Machine-learning estimates, not calculations

GaP [F-43m], O migration by the vacancy mechanism, zinc-blende, on P's site, paired with a vacancy of P, charge 0; ML-predicted HSE06; migration barrier: 2.72 eV
SiC, Ta_Si with a neighbouring V_Si carrying total charge 0, 3C; surrogate HSE06; long-range migration barrier: 5.27 eV
zinc-blende GaSb, interstitial Mo atom [+2]; ML-predicted r2SCAN; migration barrier: 0.99 eV
HfO2 [P21/c], P in interstitial configuration in charge state +3, monoclinic; surrogate r2SCAN; rate-limiting migration barrier: 2.51 eV
orthorhombic Si2N2O, F_int, q = +1; surrogate HSE06; hopping barrier for long-range diffusion: 1.73 eV
GaN, interstitial Fe atom carrying total charge +3, wurtzite; ML-predicted r2SCAN; diffusion barrier: 1.65 eV
ZnO [P63mc], Se(i) in charge state +2, wurtzite; ML-predicted HSE06; energy barrier for diffusion (excluding formation): 0.96 eV
In2O3 [Ia-3], Cl_int, q = +3, bixbyite; ML-estimated HSE06; migration enthalpy: 1.85 eV